Estimates from a network trained on simulations for real and hypothetical materials (not first-principles results):

When crystalline rhenium on top of amorphous hafnium oxide, interfacial oxygen 4.5 nm⁻² is calculated with ML-r2SCAN (remark: a learned potential made the glass), the unrelaxed work of separation is 2.0 J/m².

When AuPt on top of amorphous alumina is calculated with ML-r2SCAN (remark: a learned potential made the glass), the unrelaxed work of separation is 0.8 J/m².

We ran ML-r2SCAN on Pt3Tl on top of amorphous hafnium silicate (remark: a learned potential made the glass) and found that its unrelaxed work of separation is 0.5 J/m².

When LuTi on amorphous HfO2 with 2 O/nm² between them is calculated with ML-r2SCAN (remark: a learned potential made the glass), the unrelaxed work of separation is 4.2 J/m².

When crystalline Hf3Zr on top of amorphous hafnium silicate is calculated with ML-r2SCAN (remark: a learned potential made the glass), the unrelaxed work of separation is 3.2 J/m².

When AuTa on top of amorphous hafnium silicate, interfacial oxygen 2 nm⁻² is calculated with ML-r2SCAN (remark: a learned potential made the glass), the unrelaxed work of separation is 1.3 J/m².

When HfY on amorphous Al2O3 with 2 O/nm² between them is calculated with ML-r2SCAN (remark: a learned potential made the glass), the unrelaxed work of separation is 3.7 J/m².

When Sc3Re on top of amorphous alumina is calculated with ML-r2SCAN (remark: a learned potential made the glass), the unrelaxed work of separation is 3.8 J/m².

When crystalline Ta3MoN4 on top of amorphous zirconia is calculated with ML-r2SCAN (remark: a learned potential made the glass), the unrelaxed work of separation is 1.4 J/m².

When AuCo on top of amorphous hafnium silicate is calculated with ML-r2SCAN (remark: a learned potential made the glass), the unrelaxed work of separation is 0.3 J/m².

We ran ML-r2SCAN on crystalline MoTi on amorphous ZrO2 with 2 O/nm² between them (remark: a learned potential made the glass) and found that its unrelaxed work of separation is 3.9 J/m².

We ran ML-r2SCAN on Co3Ag on amorphous HfO2 with 2 O/nm² between them (remark: a learned potential made the glass) and found that its unrelaxed work of separation is 1.8 J/m².